Read every value below as a machine-learned estimate of what the stated method would give, not as a calculation or measurement. Some random noise has been added.

Using ML-estimated DFT-r2SCAN, we find that the segregation energy (final minus initial energy as the dopant leaves the semiconductor interior for the best interface site) for a single Te atom replacing Si at the junction of a-Al0.6Ti0.4O1.7 and Si(001) (remark: an idealized interface; a learned potential made the glass) is -0.8 eV.
The ML-estimated DFT-r2SCAN result for the relaxed separation work of the Rh(111)/LiGaO2(010) interface with an amount of Si equivalent to 0.69 ML (remark: not checked against measurements) is 1.3 J m⁻².
The value we adopt for the ML-estimated DFT-HSE06 binding energy (isolated defects minus complex) for neutral defects of a complex of a substitutional copper atom and a vanadium interstitial defect in diamond-cubic germanium is about 2.2 eV.
The ML-estimated r2SCAN+rVV10 data give the impurity-modified work of separation for the K(110)/Ni2Si(100) stack with 2.3e14 N atoms per square centimetre between the layers (remark: this method has passed no lab check, and failed one on pairs that react) as about 1.3 J m⁻².
The ML-estimated DFT-r2SCAN number for the dopant segregation energy (positive if the dopant prefers the semiconductor interior to every interface site) of substitutional Ga where a-Al0.6Ti0.4O1.7 meets Si(001) (remark: an idealized interface; a learned potential made the glass) is 0.08 eV.
The ML-estimated DFT-HSE06 pairing energy for neutral defects (positive = bound) for Y on Sn's site next to interstitial Co in alpha-SnO (P4/nmm) is 0.0 eV.
Applied to the As–Ca complex (AsSc–CaSc) in cubic scandia, ML-estimated DFT-HSE06 gives the binding energy (positive if they attract) (between neutral defects) as 4.6 eV.
The ML-estimated DFT-HSE06 value of the pair binding energy for neutral pair from neutral constituents (energy released on pairing) for Bi_O-Te_O in anatase (titanium dioxide) is 1.91 eV.
The ML-estimated DFT-HSE06 value of the pair binding energy (isolated defects minus complex) for neutral pair from neutral constituents for Nb on Si's site next to interstitial H in zinc-blende SiGe (F-43m, an ordered alloy) is 1.3 eV.
The ML-estimated DFT-r2SCAN number for the dopant segregation energy of one Na atom in an interstitial position at the boundary between SiGe(001) and a film of a-Al0.6Hf0.4O1.7 (remark: an idealized interface; a learned potential made the glass) is about -2.76 eV.
Based on ML-estimated r2SCAN+rVV10, the work of separation after relaxation for a film of In(101) on RuO2(110) with 0.40 ML of C at the interface (remark: this method has passed no lab check, and failed one on pairs that react) is estimated at 1.02 J m⁻².
The ML-estimated r2SCAN+rVV10 prediction for the relaxed work of separation (impurity left on the energetically preferred surface) of the Bi(0001)-on-HfSi2(111) interface carrying H at a coverage of 2.00 ML (remark: this method has passed no lab check, and failed one on pairs that react) is 0.4 J m⁻².
For reference, the ML-estimated DFT-HSE06 complex binding energy (neutral pair from neutral constituents, positive if bound) for Cd(Ge)-Na(Ge) in diamond-cubic Ge is 1.6 eV.
Entry for Si-I containing the S interstitial attached to the dopant-decorated vacancy Zn4V: ML-estimated DFT-HSE06 incremental binding energy (separate cluster and interstitial minus the combined complex, all neutral) = 4.52 eV.
Estimated overall binding energy for the dopant-decorated vacancy Sb3AlV in diamond-cubic Ge (remark: all defects neutral) (ML-estimated DFT-HSE06): 5.34 eV.
For the E_bind (neutral defects, positive if bound) for interstitial Ag next to interstitial Ta in zinc-blende GaSb (F-43m), the ML-estimated DFT-HSE06 value is 0.91 eV.
